At the ML-r²SCAN level, the (102) surface of NaYMg30O32 (P4/mmm) shows an ionisation energy of 4.78 eV.

At the ML-r²SCAN level, triclinic PrB2O4Cl (P-1) (at T = 300 K) shows an isotope-pure lattice thermal conductivity (LTC) of 4.1 W m-1 K-1.

At the ML-r²SCAN level, a neutral vacancy on the copper sublattice in monoclinic K2Cu2ThSe4 (C2/m) (under copper-rich conditions) shows a defect formation enthalpy ΔH_f of 0.33 eV.

According to ML-r²SCAN, the (10-12) surface of KLi7(O2)4 (P-3m1) (from the bulk band edges) has an ionisation energy of 3.79 eV.

At the ML-r²SCAN level, amorphous S57Mg39Al4 oxide (remark: a learned potential made the glass) shows a predicted bandgap with tail states of 4.33 eV.

According to an ML model of a learned potential, amorphous Sb39S46Si15 has a ρ_mass of 3.67 g/cm3.

At the ML-HSE06 + SOC level, the GaAs/In0.125Al0.625Ga0.25As0.375P0.625 interface grown on InAs(001) (remark: this method failed a lab check) shows a valence band offset (first layer relative to the second layer) of 0.46 eV.

At the ML-r²SCAN level, Co3Be on HfO2 (remark: a learned potential made the glass; this method failed a lab check) shows a Φ_m,eff of 4.10 eV.

According to ML-r2SCAN+rVV10 with HSE06 band edges, Au (100)/1L SnS2 (remark: this method failed a lab check) has an n-type SBH of 0.18 eV.

According to ML-r2SCAN+rVV10, Sr2In2Nb3O10 (I4/mmm) has a formation energy of -2.72 eV per atom.

At the ML-r²SCAN level, an isolated La impurity in alpha-W shows an E_sol relative to the pure solute element of 4.82 eV.

At the ML-HSE06 level, hexagonal MgTaON (P6_3mc) shows an ion-clamped dielectric constant of 8.7.

At the ML-RPBE level, the (010) surface of Zn2SnSiN4 (Pmn21) shows a DFT (RPBE) adsorption energy for N* of 2.51 eV.

According to ML-HSE06, a hydrogen interstitial defect in orthorhombic PdF4 (Fdd2) (remark: further charges may be stable) has a (1+/0) donor level above the valence band of 1.18 eV.

According to ML-r2SCAN+rVV10, Te and Na on each other's sites in Na2CdTe2 (Ibam) (charge: 0) has an energy cost of swapping two nearby atoms of 3.05 eV.

At the ML-r2SCAN+rVV10 with HSE06 band edges level, YInO3 (11-20) on a trigonal SiO2 (01-11) substrate shows a valence band offset (film relative to the substrate) of 1.19 eV.

According to ML-r²SCAN, amorphous Zr0.53Ca0.31Sr0.16O1.53 (remark: a learned potential made the glass) has a static dielectric constant ε_0 of 17.9.

According to ML-r²SCAN, triclinic Gd3Lu5O12 (P1) has an effective mass of holes of 6.1 mₑ.

According to ML-PBEsol, orthorhombic Cs2Bi3O (Immm) has a formation energy of -0.65 eV per atom.

According to ML-r²SCAN, Mg2Hf3O8 (P-1) has a bulk modulus B_0 of 142 GPa.

At the ML model of a dielectric-dependent hybrid + SOC level, SrZrO3/La0.5Bi0.5Ga0.25Sc0.75O3 on Ba0.5Pb0.5ZrO3(001) (remark: this method failed a lab check) shows a conduction band offset (second layer relative to the first layer) of -1.03 eV.

At the ML-r²SCAN level, monoclinic SrCaAg2F6 (P2_1/c) shows an electron band mass of 0.59 mₑ.

At the ML-r2SCAN+rVV10 with HSE06 band edges level, monolayer SnS2 on TiSe2 (remark: this method failed a lab check) shows an n-type SBH of 0.51 eV.

According to ML-r2SCAN+rVV10 with HSE06 band edges, monolayer WSSe (Se side down) on TiC(100) (remark: this method failed a lab check) has an n-type SBH of 1.20 eV.